Estimated by a model fitted to DFT

interface between Cu(111) and Y2Si2O7(110) by ML-estimated r²SCAN+rVV10 (remark: this method failed a lab check: a work of adhesion's change between two substrates) => work of separation 1 J/m²
Nb5B6(010) (Cmmm)/Co(110) (Fm-3m) stack by ML-estimated r²SCAN+rVV10 => work of separation 4.2 J/m²
Pnma CaTiO3(010) on Fd-3m Ge(110) by ML-estimated r²SCAN+rVV10 => work of separation 0.8 J/m²
ScTe(10-13) (P6_3/mmc)/Ge2As2Te5(0001) (P-3m1) stack by ML-estimated r²SCAN+rVV10 (remark: this method failed a lab check: work of separation) => work of separation 1.6 J/m²
Fm-3m Ag(110) on Fm-3m ScSb(100) by ML-estimated r²SCAN+rVV10 => work of separation 1.3 J/m²
Ti3AlN(100) (Pm-3m)/V3Si(100) (Pm-3n) stack by ML-estimated r²SCAN+rVV10 => work of separation 3.4 J/m²
Co(100) (Fm-3m)/SnTe(110) (Fm-3m) stack by ML-estimated r²SCAN+rVV10 (remark: this method failed a lab check: work of separation) => work of separation 2.1 J/m²
TiPtGe(110) (F-43m)/ZrSiO4(100) (I4_1/amd) stack by ML-estimated r²SCAN+rVV10 => work of separation 1.9 J/m²
NiSi(001) (Pnma)/Ta2Se(001) (P4/nmm) stack by ML-estimated r²SCAN+rVV10 => work of separation 0.9 J/m²
NbN(10-11) (P-6m2)/CaHI(001) (P4/nmm) stack by ML-estimated r²SCAN+rVV10 (remark: this method failed a lab check: work of separation) => work of separation 0.8 J/m²
VS4(11-1) (C2/c)/SnSe(100) (Pnma) stack by ML-estimated r²SCAN+rVV10 => work of separation 0.3 J/m²
Cr3Si(100) (Pm-3n)/BeO(11-20) (P6_3mc) stack by ML-estimated r²SCAN+rVV10 (remark: this method failed a lab check: work of separation) => work of separation 1.3 J/m²
RbHoSe2(10-11) (R-3m)/MgCN2(01-12) (R-3m) stack by ML-estimated r²SCAN+rVV10 => work of separation 0.3 J/m²
Pm-3m UO3(100) on F-43m GaAs(100) by ML-estimated r²SCAN+rVV10 => work of separation 1 J/m²
RuAl(111) (Pm-3m)/ScCl3(0001) (R-3) stack by ML-estimated r²SCAN+rVV10 (remark: this method failed a lab check: work of separation) => work of separation 0.6 J/m²
In2Ge2O7(010) (C2/m)/Li3As(10-10) (P6_3/mmc) stack by ML-estimated r²SCAN+rVV10 => work of separation 1.7 J/m²
CoPt(001) (P4/mmm)/LuIr2(111) (Fd-3m) stack by ML-estimated r²SCAN+rVV10 => work of separation 4.5 J/m²
Al(111) (Fm-3m)/Zr(10-11) (P6_3/mmc) stack by ML-estimated r²SCAN+rVV10 => work of separation 3.2 J/m²
NbPd3(112) (I4/mmm)/SrTa2O6(100) (Pnma) stack by ML-estimated r²SCAN+rVV10 (remark: this method failed a lab check: work of separation) => work of separation 1.7 J/m²
PtF4(100) (Fdd2)/FeSe2(001) (Pnnm) stack by ML-estimated r²SCAN+rVV10 => work of separation 1.6 J/m²
interface between Be(0001) and Ta2C(0001) by ML-estimated r²SCAN+rVV10 (remark: this method has passed no lab check, and failed one on pairs that react) => work of separation 4.6 J/m²
Be(0001) (P6_3/mmc)/K3As(10-10) (P6_3/mmc) stack by ML-estimated r²SCAN+rVV10 (remark: this method failed a lab check: work of separation) => work of separation 0.7 J/m²
HoRh(110) (Pm-3m)/Pb3O4(100) (Pbam) stack by ML-estimated r²SCAN+rVV10 (remark: this method failed a lab check: work of separation) => work of separation 3.1 J/m²
ThTe(111) (Pm-3m)/SiO2(10-10) (P3_221) stack by ML-estimated r²SCAN+rVV10 (remark: this method failed a lab check: work of separation) => work of separation 3.2 J/m²